# Approximate values from a learned model for possibly hypothetical materials (not calculations)

Rh2SiSm3Sn (Pmc21, #26); ML-r2SCAN; 650 nm reflectance: 49 %
Mg7Ce8Re8InH48 (F-43m); ML-r2SCAN; maximum on-site magnetic moment: 0.9 μ_B
Ag4CoPd3WY (Pmmm, #47); ML-r2SCAN; maximum on-site magnetic moment: 1.9 μ_B
Ba12BiSn6 (Im-3, #204); ML-r2SCAN (remark: probably metallic, and in good metals electrons carry most of the heat); theoretical minimum κL: 0.24 W/(m·K)
a-AlInOx (Al:In = 74:26); ML-r2SCAN+rVV10 (remark: a learned potential made the glass); average bond length: 1.91 Å
C38H24Co2Ir6O10 (P-1); ML-r2SCAN+rVV10; Poisson ratio (ν): 0.29
cubic Laves phase EuRh2; ML-r2SCAN; spin polarization P of the electric current: -16 %
cubic zirconium carbide (100) on top of hexagonal cobalt(10-10); ML-r2SCAN+rVV10; Φ(ZrC) − Φ(Co): -0.7 eV